Output of a DFT surrogate.

When monoclinic Ba3Sr2Pd2O7 (space group Cc, no. 9) is calculated with ML-HSE06 with spin-orbit coupling where it matters, averaged at 300 K, over all directions, the ⟨m_h*⟩ (HSE06) is 4.4 m₀.

We ran ML-r2SCAN+rVV10 on orthorhombic Na3CaSr2Sb3 (space group Pmm2, no. 25) and found that its hole effective mass is 0.44 m₀.